Approximate values from a learned model for possibly hypothetical materials (not calculations)

With ML-r²SCAN, we obtain for a dilute Fe dopant in elemental tantalum (Im-3m) an impurity solution energy relative to its pure element of 0.37 eV.
With ML-r2SCAN+rVV10, we obtain for C20H13ClS (P-1) an electron band mass of 5.2 m₀.
Calculations on FeGeNbO6 (P42nm) with ML-r²SCAN yield a rigidity modulus of 111 GPa.
With ML-r²SCAN, we obtain for ZrTa3N6 (Pmc21) a rigidity modulus of 162 GPa.
With ML-r2SCAN+rVV10, we obtain for Pm-3m strontium titanate (100) on an Im-3 iridium triphosphide (100) substrate (remark: this method failed a lab check) an ideal work of separation of 1.08 J/m2.
With ML-HSE06 with spin–orbit coupling, we obtain for the interface of In0.1875Ga0.8125As0.0625Sb0.9375 with Al0.625In0.375As on InP(001) (remark: this method failed a lab check) a band offset VBM(first layer) − VBM(second layer) of 1.19 eV.
Calculations on P6_3/mmc AuSn(0001) on top of C2/m bismuth disulfide (10-1) with ML-r2SCAN+rVV10 with HSE06 band edges (remark: this method failed a lab check) yield an n-type barrier height of 0.49 eV.
With ML-r²SCAN, we obtain for a Pt3Pb gate on amorphous hafnium oxide (remark: a learned potential made the glass; this method failed a lab check) an effective metal work function of 4.66 eV.
Calculations on a (10-11) slab of ZrSc (P-6m2) with ML-r²SCAN yield an adsorption energy E_ads of N at the r2SCAN level of -3.72 eV.
Calculations on nickel monoaluminide/gallium antimonide (001) with ML-r²SCAN yield a specific interfacial energy of 1.24 J/m2.
Calculations on RbKSb2S4 (C2) with ML-r2SCAN+rVV10 yield a rigidity modulus of 8.2 GPa.
Calculations on La2RuH6 (P21/c) with ML-r²SCAN yield a static relative permittivity of 18.6.
With ML-r²SCAN, we obtain for an amorphous SiO2–HfO2 dielectric stack incorporating a layer of In–Al–O with cation fractions of 75% In and 25% Al (remark: a learned potential made the glass; this method failed a lab check; the HfO2 is largely crystalline) a Vt shift of -0.096 V.
With ML-r2SCAN+rVV10, we obtain for Cd5TeSe4 (I4/m) a rigidity modulus of 30.2 GPa.
Calculations on nitrogen replacing oxygen in barium nickel trioxide (P6_3/mmc) with ML-r2SCAN with HSE06 band edges (remark: further charges may be stable) yield an ε(-1/0) − Ev of 2.53 eV.
Calculations on I-42d CuGaSe2(101) on R-3m Sb2Te3(0001) with ML-r2SCAN+rVV10 with HSE06 band edges yield a band offset VBM(film) − VBM(substrate) of -0.39 eV.